Rough figures, taken from calculations and perturbed at random

formula & symmetry & system & functional & remark & result \\
\hline
α-quartz GeO2 & - & nearest-neighbour configuration of Si at a site normally held by Ge and Al at a site normally held by Ge & approximate HSE06 & - & neutral-state association energy -0.23 eV \\
zinc-blende GaAs & - & O_As-O_As pair & approximate HSE06 & - & fixed-charge binding energy for O_As(+1) + O_As(+1) → O_As–O_As(+2) -0.37 eV \\
WSe2 & P63/mmc & interstitial Co in charge state 0, bulk 2H, unpaired electrons: 1 & approximate r2SCAN & At the lowest form or the saddle a carrier is only weakly bound, and spreads over much of the supercell & long-range migration barrier (within the (0 0 1) plane) 1.14 eV \\
Y2O3 & - & Fe_Y with a neighbouring V_Y in charge state -3, bixbyite, unpaired electrons: 5 & approximate r2SCAN & - & activation energy for migration (in all three dimensions) 1.79 eV \\
LaAlO3 & R-3c & Pd interstitial in charge state +2, rhombohedral & approximate HSE06 & - & long-range migration barrier (in all three dimensions) 3.02 eV \\
4H-CSi & - & germanium-for-silicon substitution neighboring a vanadium-for-silicon substitution & approximate DFT-HSE06 & - & binding energy (positive if they attract) (Fermi level at the valence band's top) -0.06 eV \\
monoclinic HfO2 & - & calcium replacing a hafnium atom next to a N_O substitution & approximate HSE06 & - & 0/-2 charge-state transition energy above the VBM 1.83 eV \\
alpha-Al2O3 & R-3c & Ti_Al-H_i complex & approximate HSE06 & - & energy lowering upon pairing, Ti_Al(0) + H_i(+1) → Ti_Al–H_i(+1) -0.21 eV \\